# Neural-network predictions for possibly hypothetical materials

With ML-r2SCAN+rVV10 with HSE06 band edges, we obtain for a native Se interstitial (Seᵢ) in Sc₂MgSe₄ (Fd3̄m) (at the defect's most favorable μ limit) (remark: further charges may be stable) a formation energy with Fermi level in mid gap of 1.37 eV.